Machine-learning estimates, not calculations

Task: estimate the ML-predicted HSE06 result for Na on Si's site next to Nb on Si's site in low quartz (SiO2) (remark: shallow levels aren't counted).
Answer: ε(0/-1) − E_V 2.94 eV

Task: estimate the ML-estimated HSE06 result for the nearest-neighbour pair of a single Na interstitial and an interstitial Cr atom in silicon.
Answer: binding energy with the Fermi level at the conduction band's bottom 0.3 eV

Q: What does ML-estimated HSE06 give for substitutional silver on the tin sublattice paired with calcium on the tin site in rutile SnO2 (remark: shallow levels aren't counted)?
A: The transition level below conduction band (-1/-2) is 1.28 eV.

Q: What does surrogate HSE06 give for a complex of Ga at a site normally held by C and Ge on the C sublattice at nearest-neighbour separation in cubic diamond (C)?
A: The binding energy of the pair in charge state +1 is 1.36 eV.

Task: estimate the estimated HSE06 result for substitutional Cu on the Hf site in the first coordination shell of Fe occupying one Hf site in polar orthorhombic HfO2.
Answer: pair binding energy (Cu_Hf(-1) + Fe_Hf(0) → Cu_Hf–Fe_Hf(-1)) 0.58 eV

Task: estimate the estimated HSE06 result for Br in place of one Ge atom paired with substitutional S on the Ge sublattice in germanium.
Answer: binding energy (positive if they attract) (between neutral defects) 0.99 eV

Task: estimate the surrogate HSE06 result for the 1NN complex of the F interstitial with one Zn atom in place of a host Zr atom in monoclinic ZrO2 (remark: shallow levels aren't counted).
Answer: position of the 0/-1 level above the VBM 1.05 eV

Q: What does surrogate HSE06 give for Hf in place of one Ga atom paired with a N vacancy in wurtzite GaN in P63mc?
A: The binding energy of the 0 complex is 1.16 eV.